Y<sub>6</sub>RhPd<sub>2</sub> (P2<sub>1</sub>/c) by ML-DFT-r2SCAN → predicted E<sub>g</sub> 0.00 eV
P<sub>3</sub>Ir<sub>2</sub>WO<sub>15</sub> (P-3m1) by ML-r2SCAN+U → K<sub>0</sub> 78 GPa
Mg<sub>2</sub>ZnTaO<sub>6</sub> (P2<sub>1</sub>/c) by ML-DFT-HSE06 → predicted E<sub>g</sub> 0.00 eV
HZO glass (Zr:Hf = 60:40) by ML-r2SCAN+rVV10 (remark: a learned potential made the glass) → formation energy -3.69 eV atom⁻¹
Y<sub>39.6</sub>P<sub>3.4</sub>O<sub>34.7</sub>N<sub>22.2</sub> glass by ML-r2SCAN+rVV10 (remark: a learned potential made the glass) → formation energy -2.89 eV atom⁻¹
a-Ti<sub>0.8</sub>La<sub>0.2</sub>O<sub>1.38</sub>N<sub>0.35</sub> on a monolayer molybdenum disulfide substrate by ML-r2SCAN with hybrid band edges (remark: a learned potential made the glass; this method failed a lab check) → CBM of Ti<sub>0.8</sub>La<sub>0.2</sub>O<sub>1.38</sub>N<sub>0.35</sub> relative to MoS<sub>2</sub> 1.11 eV
HgAl<sub>2</sub>SiAs<sub>4</sub> (I2<sub>1</sub>2<sub>1</sub>2<sub>1</sub>), (101) facet by ML-r2SCAN+rVV10 → ionization energy 5.31 eV
Ba2BiSbO6 (R-3), C on O's site by ML-DD-RSH-CAM (remark: further charges may be stable) → (0/1-) acceptor level above the valence band 1.95 eV
AgAu<sub>31</sub>S<sub>16</sub> (R-3m) by ML-DFT-r2SCAN → K<sub>0</sub> 48.7 GPa
LuCr<sub>7</sub>O<sub>8</sub> (I4/mmm) by ML-r2SCAN+U → predicted E<sub>g</sub> 0.31 eV
Bi2NiMnO6 (P21/c) by ML-r2SCAN+U (remark: without LO-TO splitting) → ω<sub>max</sub>(Γ) 611 1/cm
calcium carbonate (10-11) on a hafnium oxide (011) (Pbca) substrate by ML-r2SCAN+rVV10 with HSE06 band edges → VBM of CaCO<sub>3</sub> relative to HfO<sub>2</sub> -0.11 eV
GaCrN<sub>2</sub> (P6<sub>3</sub>mc), Cr/Ga site exchange, charge: 0 by ML-DFT-r2SCAN → E<sub>f</sub> (close antisite pair) 1.54 eV
CdSe<sub>1−x</sub>Te<sub>x</sub> (x = 0.125)/In<sub>x</sub>Ga<sub>1−x</sub>As (x = 0.5) heterojunction on a (110) Zn<sub>0.5625</sub>Cd<sub>0.4375</sub>Te substrate by ML-HSE06 + SOC (remark: this method failed a lab check) → VBM of CdSe<sub>0.875</sub>Te<sub>0.125</sub> relative to In<sub>0.5</sub>Ga<sub>0.5</sub>As -0.80 eV
C7H6As2Sn (P21/m) by ML-r2SCAN+rVV10 → electron band mass 1.32 m_0
Rb<sub>2</sub>CaUTe<sub>4</sub> (P2/m) by ML-r2SCAN+rVV10 → electron band mass 4.1 m_0